Machine-learning estimates.

Zr2PdZn6 (space group P-3m1, No. 164)
functional: ML-r²SCAN
resistivity–mean free path product along the best axis: 15 ×10⁻¹⁶ Ω m²

LaIn4MgAl2 (space group R-3m, No. 166)
functional: ML-r²SCAN
resistivity–mean free path product along the best axis: 13 ×10⁻¹⁶ Ω m²

Ba5Be6Au12 (space group Cm, No. 8)
functional: ML-r²SCAN
resistivity–mean free path product along the best axis: 21 ×10⁻¹⁶ Ω m²

MoIr2Rh8 (space group Immm, No. 71)
functional: ML-r²SCAN
resistivity–mean free path product along the best axis: 6.6 ×10⁻¹⁶ Ω m²